Estimates from a network trained on simulations for materials that may not exist:

1. La₃Ni₄Sb₇ [C2/m, No. 12]: ML-r²SCAN ħω_p 2.90 eV
2. TlAgZn₂Cl₈ [I422, No. 97]: ML-r²SCAN predicted bandgap energy 0.92 eV
3. Eu₃YO₆ [Ia-3, No. 206]: ML-r²SCAN+rVV10 bulk modulus B 138 GPa
4. CaZn₃Pt₃ [I4/mmm, No. 139]: ML-r²SCAN ΔHf -0.71 eV per atom